Surrogate-model predictions for possibly hypothetical materials (not simulated directly)

Crystal; Theory; Interface energy per unit area [J/m2]
Rh2Si/c-BN(110) interface; ML-r²SCAN; 3.85
SrGe/ZnO(000-1) interface; ML-r²SCAN; -1.95
CoGa3 on CdTe(001); ML-r²SCAN; 0.74
Y3Si5 on AlGaN2(10-10); ML-r²SCAN; 0.44
TaNi2Ga/c-BN(001) interface; ML-r²SCAN; 4.18
Zr5Si3 on β-Ga2O3(001); ML-r²SCAN; -1.99
Mo3S4/Ge(111) interface; ML-r²SCAN; 0.58
In on ZnSe(110); ML-r²SCAN; 0.02
CrSi/Si(001) interface, with B segregation; ML-r²SCAN; 1.64
Mo3S4 on CdSe(000-1); ML-r²SCAN; 0.50
NbPd3 on Si(111); ML-r²SCAN; -0.25
EuSi2/AlGaN2(0001) interface; ML-r²SCAN; 0.87
Zr5Pb3/InP(001) interface; ML-r²SCAN; -0.74
Zr2Si/GaAs(001) interface; ML-r²SCAN; 0.13
ScSi/GaAs(001) interface; ML-r²SCAN; -0.26
MoNi3/AlAs(110) interface; ML-r²SCAN; 1.01
V2B3/AlGaN2(0001) interface; ML-r²SCAN; 2.13
VRh3/AlAs(110) interface; ML-r²SCAN; 0.43
PdSn/AlAs(001) interface; ML-r²SCAN; 0.91
Ni3Ge/CdTe(001) interface; ML-r²SCAN; 1.14
Ag3Sn on InAs(110); ML-r²SCAN; 0.58
Rh/AlP(110) interface; ML-r²SCAN; -0.82
Ta/In2AsP(001) interface; ML-r²SCAN; -0.24
Be5Au on Si(110), with segregated Sc; ML-r²SCAN; 0.39